Estimated by a model fitted to DFT

tetragonal Ti<sub>2</sub>N(111) deposited on hexagonal Be(0001) | surrogate r2SCAN+rVV10 | work of separation per unit area 3.54 J m-2
tetragonal Mn<sub>2</sub>Au(110) deposited on orthorhombic YGe<sub>3</sub>(010) | surrogate r2SCAN+rVV10 | work of separation per unit area 2.46 J m-2
orthorhombic PtGe(001) deposited on cubic AlP(100) | surrogate r2SCAN+rVV10 (remark: this method failed a lab check: work of separation) | work of separation per unit area 1.63 J m-2
tetragonal Ga<sub>2</sub>Te<sub>5</sub>(100) deposited on rhombohedral RbLuSe<sub>2</sub>(0001) | surrogate r2SCAN+rVV10 | work of separation per unit area 0.34 J m-2
I4/mmm TiH2(112) on Pm-3m HfIr3(100) | surrogate r2SCAN+rVV10 | work of separation per unit area 4.04 J m-2
Pm-3m ZrIr3(100) on I41/a SrZnF4(101) | surrogate r2SCAN+rVV10 (remark: this method failed a lab check: work of separation) | work of separation per unit area 1.87 J m-2
tetragonal MoO<sub>2</sub>(001) deposited on orthorhombic BaPd(010) | surrogate r2SCAN+rVV10 | work of separation per unit area 1.28 J m-2
Fm-3m Co2FeAl(111) on Pm-3m Ti3AlN(111) | surrogate r2SCAN+rVV10 | work of separation per unit area 4.72 J m-2
Fm-3m Co2MnSi(111) on I41/amd TiO2(101) | surrogate r2SCAN+rVV10 (remark: this method failed a lab check: work of separation) | work of separation per unit area 1.7 J m-2
CaF2-type NiSi<sub>2</sub>(110) deposited on orthorhombic Y<sub>3</sub>Ge<sub>5</sub>(011) | surrogate r2SCAN+rVV10 | work of separation per unit area 1.64 J m-2
hexagonal WN(10-12) deposited on orthorhombic YGe<sub>3</sub>(001) | surrogate r2SCAN+rVV10 | work of separation per unit area 3.23 J m-2
P-6m2 WN(0001) on Fm-3m K2Pt(110) | surrogate r2SCAN+rVV10 (remark: this method failed a lab check: work of separation) | work of separation per unit area 2.08 J m-2
Be(0001) deposited on ZrO2-terminated BaZrO<sub>3</sub>(001) | surrogate r2SCAN+rVV10 (remark: this method failed a lab check: a work of adhesion's change between two substrates) | interface separation energy 0.94 J m-2
Pm-3m VTc(111) on P-3m1 SiTe2(10-10) | surrogate r2SCAN+rVV10 | work of separation per unit area 3.14 J m-2
tetragonal YSi<sub>2</sub>(001) deposited on orthorhombic Zn<sub>2</sub>SnO<sub>4</sub>(001) [spinel (100)] | surrogate r2SCAN+rVV10 (remark: this method failed a lab check: work of separation) | work of separation per unit area 1.84 J m-2
cubic HoTl(100) deposited on C49 ZrSi<sub>2</sub>(010) | surrogate r2SCAN+rVV10 | work of separation per unit area 3.68 J m-2
Ca(111) deposited on CeO<sub>2</sub>(111) | surrogate r2SCAN+rVV10 (remark: this method failed a lab check: a work of adhesion's change between two substrates) | interface separation energy 2.59 J m-2
orthorhombic ZnAs(001) deposited on trigonal Pd<sub>3</sub>P<sub>2</sub>S<sub>8</sub>(0001) | surrogate r2SCAN+rVV10 | work of separation per unit area 0.33 J m-2
orthorhombic Nb<sub>5</sub>B<sub>6</sub>(010) deposited on hexagonal close-packed Os(0001) | surrogate r2SCAN+rVV10 | work of separation per unit area 5.27 J m-2
hexagonal Pd<sub>2</sub>Ge(10-10) deposited on cubic InSb(110) | surrogate r2SCAN+rVV10 (remark: this method failed a lab check: work of separation) | work of separation per unit area 1.61 J m-2
P4/mmm MnIr(110) on Fm-3m RbCl(110) | surrogate r2SCAN+rVV10 (remark: this method failed a lab check: work of separation) | work of separation per unit area 0.53 J m-2
tetragonal Ir<sub>3</sub>Si(001) deposited on cubic MgPd(100) | surrogate r2SCAN+rVV10 | work of separation per unit area 3.64 J m-2
tetragonal MoSi<sub>2</sub>(001) deposited on FeB-type TiB(101) | surrogate r2SCAN+rVV10 | work of separation per unit area 4.38 J m-2
D03 LaMg<sub>3</sub>(110) deposited on cubic SrPd<sub>2</sub>(110) | surrogate r2SCAN+rVV10 | work of separation per unit area 2.51 J m-2
Fddd TiSi2(111) on I4/mmm MoSi2(001) | surrogate r2SCAN+rVV10 | work of separation per unit area 2.65 J m-2
Fm-3m ThP(100) on Pnma SrSnO3(010) | surrogate r2SCAN+rVV10 (remark: this method failed a lab check: work of separation) | work of separation per unit area 2.64 J m-2
NaCl-type KH(110) deposited on cubic SrF<sub>2</sub>(110) | surrogate r2SCAN+rVV10 | work of separation per unit area 0.82 J m-2
monoclinic TaAs<sub>2</sub>(20-1) deposited on anti-Ruddlesden-Popper Na<sub>4</sub>OI<sub>2</sub>(001) | surrogate r2SCAN+rVV10 (remark: this method failed a lab check: work of separation) | work of separation per unit area 0.32 J m-2
I41/amd Zr9S2(001) on Pnma NiSi(001) | surrogate r2SCAN+rVV10 | work of separation per unit area 4.52 J m-2
hexagonal BN(0001) deposited on rhombohedral Sb<sub>2</sub>Te<sub>2</sub>Se(0001) | surrogate r2SCAN+rVV10 | work of separation per unit area 0.29 J m-2
cubic MgAl<sub>2</sub>O<sub>4</sub>(110) deposited on cubic AlP(110) | surrogate r2SCAN+rVV10 | work of separation per unit area 1.65 J m-2
Ba(110) deposited on Zr-terminated SrZrO<sub>3</sub>(101) | surrogate r2SCAN+rVV10 (remark: this method failed a lab check: a work of adhesion's change between two substrates) | interface separation energy 1.3 J m-2